MgScHf2B4 (space group Imma) by ML-r2SCAN meta-GGA → fraction of incident sunlight absorbed by an opaque specimen 50.6 %
MoMn$_3$ (space group #123) by ML-r2SCAN meta-GGA → fraction of incident sunlight absorbed by an opaque specimen 42.2 %
Pd$_3$V (space group #221) by ML-r2SCAN meta-GGA → fraction of incident sunlight absorbed by an opaque specimen 35.2 %
Sn$_3$AlPt$_2$Ca$_2$ (space group #8) by ML-r2SCAN meta-GGA → fraction of incident sunlight absorbed by an opaque specimen 45.1 %